Estimated by a model fitted to DFT

NbP(103) with an YNi2(100) overlayer by ML-r2SCAN+rVV10 => interfacial work of separation 3.3 J/m^2
NdPt2(110) with a RhSi(110) overlayer by ML-r2SCAN+rVV10 => interfacial work of separation 3.2 J/m^2
AlF3(10-11) with a MoSe2(0001) overlayer by ML-r2SCAN+rVV10 => interfacial work of separation 0.2 J/m^2
P63/mmc BN(0001) on P-3m1 Ag2BaS2(0001) by ML-r2SCAN+rVV10 => interfacial work of separation 0.4 J/m^2
ZnSe(100) with a TbHg(100) overlayer by ML-r2SCAN+rVV10 (remark: this method failed a lab check: work of separation) => interfacial work of separation 2.5 J/m^2
RuAl(110)–FeSi-type CoSi(001) interface by ML-r2SCAN+rVV10 (remark: this method has passed no lab check, and failed one on pairs that react) => interfacial work of separation 4.2 J/m^2
RuAl(110)–N-terminated ε-Fe2N-type Ta2N(11−21) interface by ML-r2SCAN+rVV10 (remark: this method has passed no lab check, and failed one on pairs that react) => interfacial work of separation 3.3 J/m^2
P63/mmc TiSe(10-10) on I41md NbP(001) by ML-r2SCAN+rVV10 => interfacial work of separation 3.2 J/m^2
PtGe(011) with a PdHg(110) overlayer by ML-r2SCAN+rVV10 => interfacial work of separation 2 J/m^2
BaAgP(0001) with an InF3(0001) overlayer by ML-r2SCAN+rVV10 => interfacial work of separation 1.2 J/m^2
MgSb2O6(001) with a LaOCl(001) overlayer by ML-r2SCAN+rVV10 => interfacial work of separation 0.6 J/m^2
ZnTe(100) with a MgSe(100) overlayer by ML-r2SCAN+rVV10 => interfacial work of separation 0.4 J/m^2